Approximate values from a learned model for known or invented materials (not simulated directly)

At the ML-DFT-r2SCAN level, Y16PoTe7N8O4 [C2] (remark: without LO-TO splitting) shows a highest phonon wavenumber at q = 0 (without LO–TO splitting) of 609 cm⁻¹. At the ML-r2SCAN+rVV10 level, Ag3SiP7 [P21/m] (remark: without LO-TO splitting) shows a highest phonon wavenumber at q = 0 (without LO–TO splitting) of 500 cm⁻¹. At the ML-DFT-r2SCAN level, Cu2CdGeTe2Se2 [C2] (remark: without LO-TO splitting) shows a highest phonon wavenumber at q = 0 (without LO–TO splitting) of 244 cm⁻¹. At the ML-DFT-r2SCAN level, Mg3MoN4 [Pmn21] (remark: without LO-TO splitting) shows a highest phonon wavenumber at q = 0 (without LO–TO splitting) of 879 cm⁻¹.